# Output of a DFT surrogate for known or invented materials

ML-r²SCAN gives amorphous niobium-tantalum-boron (89 at.% Nb, 3 at.% Ta and 8 at.% B) (remark: a learned potential made the glass; the modulus is about 15% above a fully relaxed glass's) a Young's modulus of 110 GPa.

ML-r2SCAN+rVV10 predicts that amorphous antimony-tellurium-selenium (24 at.% Sb, 43 at.% Te and 33 at.% Se) (remark: a learned potential made the glass) has a Young's modulus of 19.9 GPa.

ML-r²SCAN gives amorphous W56Y21Al15Ta8 (remark: a learned potential made the glass; the modulus is about 15% above a fully relaxed glass's) a Young's modulus of 117 GPa.

ML-r²SCAN predicts that amorphous cobalt-hafnium-nickel (63 at.% Co, 22 at.% Hf and 15 at.% Ni) (remark: a learned potential made the glass; the modulus is about 15% above a fully relaxed glass's) has a Young's modulus of 141 GPa.

ML-r2SCAN+rVV10 gives amorphous Ge11Ga6Pb71S12 (remark: a learned potential made the glass) a Young's modulus of 28.8 GPa.

ML-r2SCAN+rVV10 gives amorphous Lu-Zr-Hf-O (cation ratio Lu:Zr:Hf = 47:34:19) (remark: a learned potential made the glass) a Young's modulus of 132 GPa.

ML-r2SCAN+rVV10 gives amorphous zirconium-aluminum-silicon-selenium (26 at.% Zr, 22 at.% Al, 3 at.% Si and 49 at.% Se) (remark: a learned potential made the glass) a Young's modulus of 63 GPa.

ML-r2SCAN+rVV10 predicts that amorphous Te-Si-Ti-Ba-O (cation ratio Te:Si:Ti:Ba = 68:14:10:8) (remark: a learned potential made the glass) has a Young's modulus of 46.9 GPa.

ML-r2SCAN+rVV10 gives amorphous Si24Zr9.4Al5.9O31N29.8 (remark: a learned potential made the glass) a Young's modulus of 152 GPa.

ML-r2SCAN+rVV10 predicts that amorphous Na20Sb22Se58 (remark: a learned potential made the glass) has a Young's modulus of 20.9 GPa.

ML-r2SCAN+rVV10 predicts that amorphous B-Ge-P-O (cation ratio B:Ge:P = 43:34:23) (remark: a learned potential made the glass) has a Young's modulus of 43.6 GPa.

ML-r2SCAN+rVV10 gives amorphous Hf22.5Al18.4O32.5N26.6 (remark: a learned potential made the glass) a Young's modulus of 169 GPa.